Estimated by a model fitted to DFT

ML-r2SCAN+rVV10 gives Ni₂In₃(0001) [P3̄m1] deposited on Cu₃Al(100) [Pmmn] a work of separation W_sep of 2.13 J/m².
ML-r2SCAN+rVV10 gives Amm2 KNbO3(100) on P42/nmc ZrO2(001) a work of separation W_sep of 0.74 J/m².
ML-r2SCAN+rVV10 gives platinum(100) [Fm3̄m] deposited on trivanadium silicide (111) [Pm3̄n] a work of separation W_sep of 5.6 J/m².
ML-r2SCAN+rVV10 gives V₃B₂(201) [P4/mbm] deposited on silver(100) [Fm3̄m] a work of separation W_sep of 2.73 J/m².
ML-r2SCAN+rVV10 gives YGe₃(010) [Cmcm] deposited on ScAuSn(100) [F4̄3m] (remark: this method failed a lab check: work of separation) a work of separation W_sep of 1.89 J/m².
ML-r2SCAN+rVV10 predicts that SrGa₄(101) [I4/mmm] deposited on zinc telluride (110) [F4̄3m] (remark: this method failed a lab check: work of separation) has a work of separation W_sep of 0.64 J/m².
ML-r2SCAN+rVV10 gives chromium(100) [Im3̄m] deposited on Fe₃Al₂Si₄(010) [Cmcm] a work of separation W_sep of 3.39 J/m².
ML-r2SCAN+rVV10 predicts that Fm-3m Ag(110) on Fm-3m Ba2MgWO6(110) (remark: this method failed a lab check: work of separation) has a work of separation W_sep of 0.93 J/m².
ML-r2SCAN+rVV10 gives a rhodium(111)/N-terminated ditantalum nitride (1̄21̄1) (ε-Fe2N type) stack (remark: this method has passed no lab check, and failed one on pairs that react) a work of separation W_sep of 4.45 J/m².
ML-r2SCAN+rVV10 gives rhodium(111) [Fm3̄m] deposited on SrAg₅(112̄1) [P6/mmm] a work of separation W_sep of 2.78 J/m².
ML-r2SCAN+rVV10 predicts that I4/m Nb4N5(100) on R-3m LiPb(10-11) has a work of separation W_sep of 1.83 J/m².
ML-r2SCAN+rVV10 gives P63/mmc NbSe2(0001) on P4/mmm MnIr(101) a work of separation W_sep of 1.71 J/m².